{"compound": "Sc3In/diamond(111) metal-semiconductor junction", "method": "ML-r²SCAN", "γ_int [J m⁻²]": 1.9}
{"compound": "Na/4H-SiC(000-1) metal-semiconductor junction", "method": "ML-r²SCAN", "γ_int [J m⁻²]": 2.0}
{"compound": "Hf2Pd on InGaP2(001)", "method": "ML-r²SCAN", "γ_int [J m⁻²]": -0.2}
{"compound": "HfGe on GaN(000-1)", "method": "ML-r²SCAN", "γ_int [J m⁻²]": 0.5}
{"compound": "OsO2/3C-SiC(110) metal-semiconductor junction", "method": "ML-r²SCAN", "γ_int [J m⁻²]": -3.2}
{"compound": "Zr3Au/ZnS(110) metal-semiconductor junction", "method": "ML-r²SCAN", "γ_int [J m⁻²]": -0.6}
{"compound": "HfGe2/GaN(10-10) metal-semiconductor junction", "method": "ML-r²SCAN", "γ_int [J m⁻²]": 0.4}
{"compound": "Eu/BAs(110) metal-semiconductor junction", "method": "ML-r²SCAN", "γ_int [J m⁻²]": -2.4}
{"compound": "Ga/SiGe(001) metal-semiconductor junction", "method": "ML-r²SCAN", "γ_int [J m⁻²]": 0.7}
{"compound": "Ru2Mg/Si(001) metal-semiconductor junction, with interfacial Au", "method": "ML-r²SCAN", "γ_int [J m⁻²]": -0.4}
{"compound": "Zr5Ge3 on CdZnTe2(001)", "method": "ML-r²SCAN", "γ_int [J m⁻²]": 0.3}
{"compound": "BaSi on ZnSe(110)", "method": "ML-r²SCAN", "γ_int [J m⁻²]": -1.7}
{"compound": "Gd3Si5 on BAs(001)", "method": "ML-r²SCAN", "γ_int [J m⁻²]": 0.1}
{"compound": "Co2Si/6H-SiC(000-1) metal-semiconductor junction", "method": "ML-r²SCAN", "γ_int [J m⁻²]": 2.0}
{"compound": "Yb3Si5/3C-SiC(001) metal-semiconductor junction", "method": "ML-r²SCAN", "γ_int [J m⁻²]": 2.0}
{"compound": "WN/3C-SiC(110) metal-semiconductor junction", "method": "ML-r²SCAN", "γ_int [J m⁻²]": -0.1}